Crystal  Symmetry  Method  Threshold energy for direct absorption of 10 per micrometer [eV]
triclinic C14H10Te4N2  P-1  ML-r²SCAN+rVV10 shifted to the HSE06 gap  2.10